## Li2Bi2TeS3 (I4mm)
ML-r2SCAN results
largest longitudinal open-circuit electric field per unit uniaxial stress: 56 mV m/N

## ordered MgTe0.5S0.5 (R3m, rhombohedral)
ML-r²SCAN+rVV10 and r²SCAN results
largest longitudinal open-circuit electric field per unit uniaxial stress: 93 mV m/N

## MgNi3O4 (Ama2, orthorhombic)
ML-PBEsol+U results
largest longitudinal open-circuit electric field per unit uniaxial stress: 5 mV m/N

## TlLiMoO4 (Cc, monoclinic)
ML-r2SCAN results
largest longitudinal open-circuit electric field per unit uniaxial stress: 201 mV m/N